Surrogate-model predictions

{"compound": "P42/mnm IrO2(100) on P4/mbm Ta3B2(110)", "method": "ML-predicted r²SCAN+rVV10", "separation work [J/m²]": 5.8}
{"compound": "oP₁₀-CrB₄ (101)/rhombohedral LaCuO₃ (011̄2) junction", "method": "ML-predicted r²SCAN+rVV10", "separation work [J/m²]": 4.8}
{"compound": "F-43m InAs(111)A on P6322 BaAl2O4(0001)", "method": "ML-predicted r²SCAN+rVV10", "separation work [J/m²]": 0.9}
{"compound": "Fm-3m Rh(111) on Pnma GeSe(001)", "method": "ML-predicted r²SCAN+rVV10", "remark": "this method failed a lab check: work of separation", "separation work [J/m²]": 1.9}
{"compound": "B2 PrMg (110)/hcp osmium (101̄1) junction", "method": "ML-predicted r²SCAN+rVV10", "separation work [J/m²]": 3.8}
{"compound": "AuCu3-type TmIn₃ (100)/triclinic HZO (001) [baddeleyite (001)] junction", "method": "ML-predicted r²SCAN+rVV10", "remark": "this method failed a lab check: work of separation", "separation work [J/m²]": 1.5}
{"compound": "P4/mbm Hf3Ge2(100) on Cmmm Ta5B6(010)", "method": "ML-predicted r²SCAN+rVV10", "separation work [J/m²]": 3.9}
{"compound": "orthorhombic YGe₃ (021)/tetragonal HfSiS (001) junction", "method": "ML-predicted r²SCAN+rVV10", "separation work [J/m²]": 0.5}
{"compound": "tetragonal dicobalt boride (101)/hexagonal praseodymium (0001) junction", "method": "ML-predicted r²SCAN+rVV10", "separation work [J/m²]": 3.4}
{"compound": "orthorhombic zirconium digermanide (001)/cubic titanium nitride (100) junction", "method": "ML-predicted r²SCAN+rVV10", "separation work [J/m²]": 1.4}
{"compound": "monoclinic zirconium tritelluride (001)/hexagonal Ta₂AlC (0001) junction", "method": "ML-predicted r²SCAN+rVV10", "separation work [J/m²]": 2.1}
{"compound": "orthorhombic barium zinc fluoride (010)/orthorhombic thorium disulfide (100) junction", "method": "ML-predicted r²SCAN+rVV10", "separation work [J/m²]": 0.3}
{"compound": "orthorhombic IrGe (001)/orthorhombic rubidium pentasulfide (001) junction", "method": "ML-predicted r²SCAN+rVV10", "remark": "this method failed a lab check: work of separation", "separation work [J/m²]": 0.9}
{"compound": "antifluorite dirhodium phosphide (110)/body-centered tetragonal indium (110) junction", "method": "ML-predicted r²SCAN+rVV10", "separation work [J/m²]": 2.5}
{"compound": "I-4 ZnIn2Se4(100) on I-4 ZnGa2Te4(100)", "method": "ML-predicted r²SCAN+rVV10", "separation work [J/m²]": 0.8}
{"compound": "Fd-3m Pd13Te3(100) on P4/nmm Bi2OS2(001)", "method": "ML-predicted r²SCAN+rVV10", "remark": "this method failed a lab check: work of separation", "separation work [J/m²]": 1.2}